crystal & symmetry & functional & result \\
\hline
PdGe on GaP(001) & - & ML-r2SCAN meta-GGA & interfacial energy σ 0.96 J m⁻² \\
CaRuP2 & Pmn21, orthorhombic & ML-r²SCAN+rVV10 & predicted energy band gap 0.00 eV \\